{"compound": "a-La0.9Ca0.1O1.45 gate dielectric on 4H-SiC", "method": "ML-r²SCAN with hybrid band edges", "remark": "a learned potential made the glass; this method failed a lab check", "electron barrier height [eV]": -0.05}
{"compound": "a-La0.6Sc0.4O0.91N0.39 gate dielectric on Si", "method": "ML-r²SCAN with hybrid band edges", "remark": "a learned potential made the glass; this method failed a lab check", "electron barrier height [eV]": 1.05}
{"compound": "a-Sc0.5Y0.5O1.09N0.27 gate dielectric on GaAs", "method": "ML-r²SCAN with hybrid band edges", "remark": "a learned potential made the glass; this method failed a lab check", "electron barrier height [eV]": 1.60}
{"compound": "a-Ga0.6Be0.4O0.79N0.34 gate dielectric on single-layer MoS2", "method": "ML-r²SCAN with hybrid band edges", "remark": "a learned potential made the glass; this method failed a lab check", "electron barrier height [eV]": 1.22}
{"compound": "a-Zr0.9Si0.1Se1.22N0.52 gate dielectric on InAlAs2", "method": "ML-r²SCAN with hybrid band edges", "remark": "a learned potential made the glass; this method failed a lab check", "electron barrier height [eV]": 0.72}
{"compound": "a-Al0.6Si0.4O1.7 gate dielectric on GaSb", "method": "ML-r²SCAN with hybrid band edges", "remark": "a learned potential made the glass; this method failed a lab check", "electron barrier height [eV]": 3.13}
{"compound": "a-In0.9La0.1O0.91N0.39 gate dielectric on Ge", "method": "ML-r²SCAN with hybrid band edges", "remark": "a learned potential made the glass; this method failed a lab check", "electron barrier height [eV]": -0.55}
{"compound": "amorphous Zr0.6Ca0.4O1.6 on SiGe3", "method": "ML-r²SCAN with hybrid band edges", "remark": "a learned potential made the glass; this method failed a lab check", "electron barrier height [eV]": 2.22}
{"compound": "a-Dy0.6Ga0.4O1.5 gate dielectric on GaN", "method": "ML-r²SCAN with hybrid band edges", "remark": "a learned potential made the glass; this method failed a lab check; 4f levels left out", "electron barrier height [eV]": 1.05}
{"compound": "amorphous Al0.7Er0.3O1.5 on InAs", "method": "ML-r²SCAN with hybrid band edges", "remark": "a learned potential made the glass; this method failed a lab check; 4f levels left out", "electron barrier height [eV]": 3.52}
{"compound": "a-YPO4 gate dielectric on InP", "method": "ML-r²SCAN with hybrid band edges", "remark": "a learned potential made the glass; this method failed a lab check", "electron barrier height [eV]": 3.97}
{"compound": "amorphous Y0.6La0.4O1.5 on monolayer WSe2", "method": "ML-r²SCAN with hybrid band edges", "remark": "a learned potential made the glass; this method failed a lab check", "electron barrier height [eV]": 2.94}
{"compound": "a-Si0.6Ho0.4O1.8 gate dielectric on InGaSb2", "method": "ML-r²SCAN with hybrid band edges", "remark": "a learned potential made the glass; this method failed a lab check; 4f levels left out", "electron barrier height [eV]": 3.76}
{"compound": "a-Ti0.6Pr0.4O1.8 gate dielectric on GaN", "method": "ML-r²SCAN with hybrid band edges", "remark": "a learned potential made the glass; this method failed a lab check; 4f levels left out", "electron barrier height [eV]": 1.13}
{"compound": "a-Sc0.9Zr0.1O1.55 gate dielectric on GaN", "method": "ML-r²SCAN with hybrid band edges", "remark": "a learned potential made the glass; this method failed a lab check", "electron barrier height [eV]": 1.65}
{"compound": "a-Ta0.6Si0.4O2.3 gate dielectric on single-layer MoS2", "method": "ML-r²SCAN with hybrid band edges", "remark": "a learned potential made the glass; this method failed a lab check", "electron barrier height [eV]": 1.33}
{"compound": "a-Ta0.9Nd0.1O1.75N0.44 gate dielectric on 4H-SiC", "method": "ML-r²SCAN with hybrid band edges", "remark": "a learned potential made the glass; this method failed a lab check; 4f levels left out", "electron barrier height [eV]": -0.10}
{"compound": "amorphous La0.6Zr0.4O1.7 on InAlAs2", "method": "ML-r²SCAN with hybrid band edges", "remark": "a learned potential made the glass; this method failed a lab check", "electron barrier height [eV]": 1.82}
{"compound": "a-ErTaO4 gate dielectric on GaN", "method": "ML-r²SCAN with hybrid band edges", "remark": "a learned potential made the glass; this method failed a lab check; 4f levels left out", "electron barrier height [eV]": 1.60}
{"compound": "a-Y0.9Ta0.1O1.6 gate dielectric on Si", "method": "ML-r²SCAN with hybrid band edges", "remark": "a learned potential made the glass; this method failed a lab check", "electron barrier height [eV]": 1.64}
{"compound": "a-Sc0.8Hf0.2O1.6 gate dielectric on single-layer MoS2", "method": "ML-r²SCAN with hybrid band edges", "remark": "a learned potential made the glass; this method failed a lab check", "electron barrier height [eV]": 2.72}
{"compound": "a-Si0.9Ge0.1O2 gate dielectric on SiGe", "method": "ML-r²SCAN with hybrid band edges", "remark": "a learned potential made the glass; this method failed a lab check", "electron barrier height [eV]": 3.21}
{"compound": "a-SmTaO4 gate dielectric on InP", "method": "ML-r²SCAN with hybrid band edges", "remark": "a learned potential made the glass; this method failed a lab check; 4f levels left out", "electron barrier height [eV]": 2.31}
{"compound": "amorphous Ti0.8Zr0.2O2 on GaN", "method": "ML-r²SCAN with hybrid band edges", "remark": "a learned potential made the glass; this method failed a lab check", "electron barrier height [eV]": 0.67}